{"compound": "rhombohedral CuScO2", "space_group": "No. 166", "system": "magnesium dopant on a copper site", "method": "ML-hybrid DFT (HSE06)", "remark": "further charges may be stable", "transition level above valence band (0/-1) [eV]": 2.90}